Machine-learning estimates, not calculations

{"formula": "Ag(100) [Fm-3m]/Ti4O5(101) [I4/m] interface", "xc": "ML-predicted r2SCAN+rVV10", "work of separation [J/m2]": 2.2}
{"formula": "LaNi2(111) [Fd-3m]/ZrCoBi(100) [F-43m] interface", "xc": "ML-predicted r2SCAN+rVV10", "remark": "this method failed a lab check: work of separation", "work of separation [J/m2]": 2.13}
{"formula": "P63/mmc Nb2AlC(0001) on I41/a CaMoO4(101)", "xc": "ML-predicted r2SCAN+rVV10", "remark": "this method failed a lab check: work of separation", "work of separation [J/m2]": 1.99}
{"formula": "NdSb(100) [Fm-3m]/SrSe(100) [Fm-3m] interface", "xc": "ML-predicted r2SCAN+rVV10", "remark": "this method failed a lab check: work of separation", "work of separation [J/m2]": 0.97}
{"formula": "W(110) bonded to BeAl2O4(101)", "xc": "ML-predicted r2SCAN+rVV10", "remark": "this method failed a lab check: a work of adhesion's change between two substrates", "work of separation [J/m2]": 2.09}
{"formula": "BN(100) [F-43m]/SbI3(10-11) [R-3] interface", "xc": "ML-predicted r2SCAN+rVV10", "work of separation [J/m2]": 0.44}
{"formula": "I4/mmm WSi2(110) on R-3m SnSb2Te4(0001)", "xc": "ML-predicted r2SCAN+rVV10", "remark": "this method failed a lab check: work of separation", "work of separation [J/m2]": 1.55}
{"formula": "Pnma GaO2H(100) on Fm-3m CsF(100)", "xc": "ML-predicted r2SCAN+rVV10", "work of separation [J/m2]": 0.29}
{"formula": "BeO(10-10) [P63mc]/LaSeF(10-12) [P63/mmc] interface", "xc": "ML-predicted r2SCAN+rVV10", "work of separation [J/m2]": 1.14}
{"formula": "Cu(001) bonded to Ta3N5(011)", "xc": "ML-predicted r2SCAN+rVV10", "remark": "this method failed its lab check", "work of separation [J/m2]": 1.52}
{"formula": "Pm-3m TmMg(100) on P4mm BaTiO3(100)", "xc": "ML-predicted r2SCAN+rVV10", "remark": "this method failed a lab check: work of separation", "work of separation [J/m2]": 3.21}
{"formula": "Hf3AlN(021) [Cmcm]/TiN(100) [Fm-3m] interface", "xc": "ML-predicted r2SCAN+rVV10", "work of separation [J/m2]": 2.83}
{"formula": "Ti6Ge5(010) [Ibam]/SrZn2P2(10-11) [P-3m1] interface", "xc": "ML-predicted r2SCAN+rVV10", "remark": "this method failed a lab check: work of separation", "work of separation [J/m2]": 1.01}
{"formula": "Pm-3m LiTl(110) on Fm-3m La(100)", "xc": "ML-predicted r2SCAN+rVV10", "work of separation [J/m2]": 1.49}
{"formula": "TiSb2(110) [I4/mcm]/BaBr2(001) [Pnma] interface", "xc": "ML-predicted r2SCAN+rVV10", "remark": "this method failed a lab check: work of separation", "work of separation [J/m2]": 0.51}
{"formula": "Cu(111) bonded to HfSi2(101)", "xc": "ML-predicted r2SCAN+rVV10", "remark": "this method has passed no lab check, and failed one on pairs that react", "work of separation [J/m2]": 2.95}
{"formula": "Cmcm TaB(010) on Cmcm BaZnOS(110)", "xc": "ML-predicted r2SCAN+rVV10", "remark": "this method failed a lab check: work of separation", "work of separation [J/m2]": 3.2}
{"formula": "BaNb7O9(001) [P4/mmm]/PdCoO2(01-15) [R-3m] interface", "xc": "ML-predicted r2SCAN+rVV10", "work of separation [J/m2]": 2.02}
{"formula": "Ti3O(10-10) [P-31c]/PbBr2(001) [Pnma] interface", "xc": "ML-predicted r2SCAN+rVV10", "remark": "this method failed a lab check: work of separation", "work of separation [J/m2]": 1.55}
{"formula": "YB6(111) [Pm-3m]/MgAl2C2(0001) [P-3m1] interface", "xc": "ML-predicted r2SCAN+rVV10", "remark": "this method failed a lab check: work of separation", "work of separation [J/m2]": 1.5}
{"formula": "Fm-3m NdSe(100) on Pbcn Rh2S3(010)", "xc": "ML-predicted r2SCAN+rVV10", "remark": "this method failed a lab check: work of separation", "work of separation [J/m2]": 1.9}
{"formula": "Tl(0001) [P63/mmc]/Ru(10-10) [P63/mmc] interface", "xc": "ML-predicted r2SCAN+rVV10", "work of separation [J/m2]": 2.56}
{"formula": "I4/m Nb21S8(100) on Pnma IrSi(011)", "xc": "ML-predicted r2SCAN+rVV10", "work of separation [J/m2]": 3.45}
{"formula": "CeO2(110) [Fm-3m]/Cu2ZnSnSe4(100) [I-4] interface", "xc": "ML-predicted r2SCAN+rVV10", "work of separation [J/m2]": 0.41}
{"formula": "Fm-3m LaMg3(111) on Pnnm CaCl2(110)", "xc": "ML-predicted r2SCAN+rVV10", "remark": "this method failed a lab check: work of separation", "work of separation [J/m2]": 0.55}
{"formula": "YSi2(10-10) [P6/mmm]/YB2(10-10) [P6/mmm] interface", "xc": "ML-predicted r2SCAN+rVV10", "work of separation [J/m2]": 3.38}
{"formula": "TaN(10-10) [P-6m2]/BaSrTi2O6(110) [I4mm] [perovskite (100)] interface", "xc": "ML-predicted r2SCAN+rVV10", "remark": "this method failed a lab check: work of separation", "work of separation [J/m2]": 1.78}
{"formula": "Pd(100) [Fm-3m]/TmIn3(100) [Pm-3m] interface", "xc": "ML-predicted r2SCAN+rVV10", "work of separation [J/m2]": 3.92}
{"formula": "ZrGe(110) [Pnma]/NiSi2(111) [Fm-3m] interface", "xc": "ML-predicted r2SCAN+rVV10", "work of separation [J/m2]": 2.06}
{"formula": "Co(111) [Fm-3m]/BeO(10-10) [P63mc] interface", "xc": "ML-predicted r2SCAN+rVV10", "remark": "this method failed a lab check: work of separation", "work of separation [J/m2]": 0.98}
{"formula": "SrZnO2(100) [Pnma]/RbTmO2(0001) [R-3m] interface", "xc": "ML-predicted r2SCAN+rVV10", "work of separation [J/m2]": 1.03}
{"formula": "Pb(001) bonded to Nb2O5(110)", "xc": "ML-predicted r2SCAN+rVV10", "remark": "this method failed a lab check: a work of adhesion's change between two substrates", "work of separation [J/m2]": 0.54}